Compound & Functional & Remark & Work of separation [J/m^2] \\
\hline
CoAl(110)/B-terminated Ta$_{2}$B(001) & ML-r2SCAN+rVV10 & this method failed a lab check & 4.36 \\
Mg(0001) on NaF(001) (rock salt structure) & ML-r2SCAN+rVV10 & this method failed a lab check & 0.23 \\
CuPd(110)/Ta-terminated Ta$_{2}$B(001) & ML-r2SCAN+rVV10 & this method failed a lab check & 4.78 \\
Ir(111)/PbF$_{2}$(111) & ML-r2SCAN+rVV10 & this method failed a lab check & 0.82 \\
Pb(001) on NaTaO3(010) (orthorhombic perovskite structure) & ML-r2SCAN+rVV10 & this method failed a lab check & 0.33 \\
CuPd(110)/ScB$_{2}$(10$\bar{1}$1) & ML-r2SCAN+rVV10 & this method failed a lab check & 3.53 \\
In(101)/HfN(001) & ML-r2SCAN+rVV10 & this method failed a lab check & 1.69 \\
Bi(0001) on InTaO4(−111) (wolframite structure) & ML-r2SCAN+rVV10 & this method failed a lab check & 0.40 \\